Estimates for ideal, clean interfaces

| Crystal | Method | Remark | Work of separation [J/m²] |
|---|---|---|---|
| Pm-3m ZrRu(111) on Pnma Sb2Se3(100) | ML-predicted r²SCAN+rVV10 | this method failed a lab check: work of separation | 2.82 |
| TiAlN₂(110) [rock salt (100)]/YSi(001) junction | ML-predicted r²SCAN+rVV10 | - | 1.22 |
| HoTl(110)/ScSi(010) junction | ML-predicted r²SCAN+rVV10 | - | 1.87 |
| La(001) on a layered boron nitride-type BN(0001) substrate | ML-predicted r²SCAN+rVV10 | this method failed its lab check | 0.31 |
| PtTe₂(0001)/cubic CdS(111)A junction | ML-predicted r²SCAN+rVV10 | this method failed a lab check: work of separation | 0.43 |
| ScAuSn(100)/SrTe(100) junction | ML-predicted r²SCAN+rVV10 | - | 1.2 |
| RuAl(110)/As₂Se₃(010) junction | ML-predicted r²SCAN+rVV10 | this method failed a lab check: work of separation | 1.61 |
| MoP(10-11)/IrO₂(100) junction | ML-predicted r²SCAN+rVV10 | - | 3.58 |